# Properties predicted by machine learning (not first-principles results)

At the ML-r2SCAN level, largely disordered Pt3Sr on amorphous SiO2 (remark: a learned potential made the glass; this method failed a lab check) shows an effective work function (EWF) of 3.48 eV.
According to ML-r2SCAN, the largely disordered AlBa/HfSiO4 interface, with 7 interfacial O atoms per nm² (remark: a learned potential made the glass; this method failed a lab check) has an effective work function (EWF) of 3.50 eV.
At the ML-r2SCAN level, the W3Mg/ZrO2 interface (remark: a learned potential made the glass; this method failed a lab check) shows an effective work function (EWF) of 3.62 eV.
According to ML-r2SCAN, the Ti3Lu/Al2O3 interface (remark: a learned potential made the glass; this method failed a lab check) has an effective work function (EWF) of 3.49 eV.
According to ML-r2SCAN, the crystalline Sr3NiN4/HfO2 interface (remark: a learned potential made the glass; this method failed a lab check) has an effective work function (EWF) of 3.62 eV.
At the ML-r2SCAN level, crystalline RhW on amorphous HfO2 (remark: a learned potential made the glass; this method failed a lab check) shows an effective work function (EWF) of 4.34 eV.
According to ML-r2SCAN, the Ta3Mo/Al2O3 interface (remark: a learned potential made the glass; this method failed a lab check) has an effective work function (EWF) of 3.90 eV.
At the ML-r2SCAN level, the crystalline CdW/Al2O3 interface, with 2 interfacial O atoms per nm² (remark: a learned potential made the glass; this method failed a lab check) shows an effective work function (EWF) of 4.21 eV.